Estimated by a model fitted to DFT

formula; functional; remark; work of separation [J/m2]
Fm-3m ZrC(100) on Pm-3m SmRh(100); ML-estimated r2SCAN+rVV10; -; 3.95
Cu(001) on TiO2(001) (anatase structure); ML-estimated r2SCAN+rVV10; this method failed a lab check: a work of adhesion's change between two substrates; 1.12
Fm-3m Pd(111) on P4/mmm TiAl(110); ML-estimated r2SCAN+rVV10; -; 4.7
Cmc21 ZrGeTe4(010) on I-42d CuAlSe2(110); ML-estimated r2SCAN+rVV10; -; 0.33
cubic HfC(100)/orthorhombic SrCaSn(100) stack; ML-estimated r2SCAN+rVV10; this method failed a lab check: work of separation; 0.91
Pm-3m ScRh3(110) on I-42d CuAlS2(101); ML-estimated r2SCAN+rVV10; this method failed a lab check: work of separation; 2.07
hexagonal Hf5Al3N(10-10)/tetragonal ZnSnP2(110) stack; ML-estimated r2SCAN+rVV10; this method failed a lab check: work of separation; 2.33
L12 ScRh3(111)/CsCl-type HoMg(110) stack; ML-estimated r2SCAN+rVV10; -; 3.37
cubic LaH2(111)/tetragonal Nb4O5(101) stack; ML-estimated r2SCAN+rVV10; -; 2.13
P21/m NbSe3(001) on Fm-3m HfC(100); ML-estimated r2SCAN+rVV10; -; 0.79
cubic LaZn(100)/CrB-type NiB(111) stack; ML-estimated r2SCAN+rVV10; -; 2.91
Mo-terminated SrMoO3(001) covered by Rh(001); ML-estimated r2SCAN+rVV10; this method has passed no lab check, and failed one on pairs that react; 3.01
hexagonal MgB2(10-11)/orthorhombic CaH2(001) stack; ML-estimated r2SCAN+rVV10; this method failed a lab check: work of separation; 1.28
FeB-type TiB(101)/tetragonal Ba2ZrO4(001) stack; ML-estimated r2SCAN+rVV10; this method failed a lab check: work of separation; 1.52
tetragonal YB4(001)/tetragonal MoB(001) stack; ML-estimated r2SCAN+rVV10; -; 3.23
cubic Cs2PbCl6(110)/γ-Sr2GeSe4(100) stack; ML-estimated r2SCAN+rVV10; -; 0.55
P63/mmc Ti3Al(10-10) on P63/mmc WSe2(0001); ML-estimated r2SCAN+rVV10; this method failed a lab check: work of separation; 1.31
cubic NiAl(110)/monoclinic Ta2Se3(10-1) stack; ML-estimated r2SCAN+rVV10; -; 0.74
trigonal Co2AlSi2(0001)/hexagonal LaBr3(10-10) stack; ML-estimated r2SCAN+rVV10; this method failed a lab check: work of separation; 0.26
cubic HoTl(110)/orthorhombic Ti6Ge5(110) stack; ML-estimated r2SCAN+rVV10; -; 2.38
orthorhombic TiSi(210)/cubic MgPd(100) stack; ML-estimated r2SCAN+rVV10; -; 2.95
Pm-3m ZrRh3(110) on Fm-3m Cu(110); ML-estimated r2SCAN+rVV10; -; 3.72
Pm-3m VIr3(111) on Pm-3m ScRh3(100); ML-estimated r2SCAN+rVV10; -; 4.94
cubic ZrRh3(100)/tetragonal RbN3(001) stack; ML-estimated r2SCAN+rVV10; this method failed a lab check: work of separation; 1.17